# Learned estimates of DFT results for known or invented materials (not simulated directly)

Zn₂Bi₂In₂As₄SeS (112̄0) surface (P3m1, trigonal) / ML-r²SCAN / IP 5.01 eV
Cu₃Ni₃Ag₃RhO₁₂ (Pm3̄m, cubic) / ML-HSE / predicted electronic band gap 0.00 eV
C7H12V4O5 (P21) / ML-r2SCAN+rVV10 / effective mass of electrons 18.1 m0
Ba₃Hf₃CrCuO₁₂ (P3̄, trigonal) / ML-r²SCAN / static dielectric constant 36.6